Rough figures, taken from calculations and perturbed at random

* HfZrO4 (Pc), complex of Al in place of one Hf atom and an O vacancy, an ordered alloy: approximate HSE06 pair binding energy (Al_Hf(-1) + v_O(-2) → Al_Hf–v_O(-3)) -0.33 eV
* monoclinic HfO2, Nb substituting for Hf beside C at an O site: approximate HSE06 complex binding energy for total charge +2 1.06 eV
* wurtzite GaN, one F atom in place of a host N atom directly beside an extra H atom between lattice sites: approximate HSE06 binding energy in the neutral charge state 2.2 eV
* alpha-Al2O3 (R-3c), O_i defect and the Hf_Al substitutional defect side by side: approximate HSE06 (remark: the host may rearrange around Hf_Al–O_i(-2); some electrons of Hf_Al(-2) may be the host's own) binding energy evaluated at the conduction band's bottom 0.66 eV
* β-Ga2O3, Ca_Ga-Mg_Ga pair: approximate HSE06 neutral-state association energy 0.39 eV